Rough figures, taken from calculations and perturbed at random

approximate r2SCAN predicts that the Hf interstitial in the 0 charge state in BAs [F-43m] (zinc-blende) has a rate-limiting migration barrier (in all three dimensions) of 2.42 eV.